A fitted model's guesses for real and hypothetical materials.

[ML-HSE06] Sr2CaO3 (P-3m1), La on Sr's site (remark: further charges may be stable): (0/+) donor level above the valence band = 4.9 eV
[ML-r2SCAN+rVV10 with HSE06 band edges] AgCd₂InSe₄ (I4̄2m), substitutional zirconium impurity at the cadmium site, at the allowed chemical potentials that minimize its formation energy (remark: further charges may be stable): defect formation energy at mid-gap = 1.6 eV
[ML-HSE06 with spin–orbit coupling] In0.4375Ga0.5625P/In0.1875Al0.8125As0.1875P0.8125 on GaAs(001) (remark: this method failed a lab check): valence band offset ΔEv (positive if lower in the second layer) = 0.3 eV
[ML-r2SCAN] amorphous Zr43Ti37Al20 oxide (remark: a learned potential made the glass): zero-frequency dielectric constant = 22